orthorhombic InPd2Sc6 (Immm), (114) facet
functional: ML-DFT-r2SCAN
surface energy per unit area: 1.36 J/m^2

hexagonal ZrNi3(10-10)/SiC(100) (F-43m)
functional: ML-r2SCAN+rVV10
remark: this method failed a lab check
W_sep: 4.91 J/m^2